# Properties predicted by machine learning for real and hypothetical materials (not simulated directly)

Calculations on the (20-21) surface of Ni6Sn2P (P-62m) with ML-r2SCAN yield a surface energy of 1.36 J/m2. Calculations on the (010) surface of Co2Ni3Ge3 (Pmn21) with ML-r2SCAN yield a surface energy of 1.56 J/m2. Calculations on the (001) surface of Nb4B3C2 (Cmcm) with ML-PBEsol yield a surface energy of 2.80 J/m2. Calculations on the (001) Ba<sub>3</sub>O<sub>8</sub> surface (Pmma) with ML-r2SCAN yield a surface energy of 0.27 J/m2. Calculations on the (010) thionyl fluoride surface (Pmn2<sub>1</sub>) with ML-r2SCAN+rVV10 yield a surface energy of 0.12 J/m2. With ML-r2SCAN, we obtain for the (013) CdFeO<sub>3</sub> surface (Pnma) a surface energy of 0.96 J/m2. With ML-PBEsol, we obtain for the (111) Ge<sub>2</sub>In<sub>5</sub>La<sub>4</sub> surface (P2/m) a surface energy of 0.85 J/m2. Calculations on the (010) Mo<sub>3</sub>Nb<sub>2</sub>Se<sub>3</sub> surface (Ibam) with ML-r2SCAN yield a surface energy of 0.12 J/m2.